According to ML-r2SCAN, the (111) surface of Ir4Mg3Ga [P4/mmm] has a work function Φ of 4.36 eV.
At the ML-r2SCAN on a learned potential's paths level, Zn vacancy migration in ZnSiP₂ [I4̄2d, No. 122] (ion charge: 2, path: the easiest) shows a migration barrier of 1.34 eV.
According to ML-r2SCAN+rVV10 with HSE06 band edges, Ni(001) on top of Li₂O(111) has a barrier height ΦBn of 4.33 eV.
According to ML-r2SCAN+rVV10, Bi2NiO4 [P1] has an electron band mass of 0.88 m₀.
At the ML-r2SCAN level, a ZrSi₂/In₂AsP(110) stack shows a specific interface energy γi of 0.29 J m⁻².
At the ML-r2SCAN+rVV10 level, melt-quenched amorphous aluminum-oxygen (95 at.% Al and 5 at.% O, mass density 2.261 g cm⁻³) (remark: a learned potential made the glass) shows a formation energy relative to the pure elements of -0.07 eV atom⁻¹.
According to ML-r2SCAN+rVV10, LaZnAsO [P6₃mc, No. 186] (evaluated at temperature T = 300 K) has a κL (isotopically pure) of 6.9 W m-1 K-1.
At the ML-r2SCAN+rVV10 level, Ca₁₂P₅N₂ [C2/m, No. 12] shows a formation enthalpy of -1.13 eV atom⁻¹.
According to ML-r2SCAN+rVV10, Cs3Al2GaAs7P3 [P63] has a mean κ_lat at 300 K with no phonon–isotope scattering (r2SCAN phonon BTE) of 1.22 W m-1 K-1.
At the ML-r2SCAN+U level, the (101̄3) facet of TiGaO₃ [P6₃/mmc, No. 194] shows a surface energy γ of 1.06 J m⁻².
According to ML-r2SCAN, HgCdSe2 [Pna21] has an electron band mass of 0.056 m₀.
According to ML-r2SCAN, Ca₂HfIr₂ [I4/mmm, No. 139] has a B0 of 69 GPa.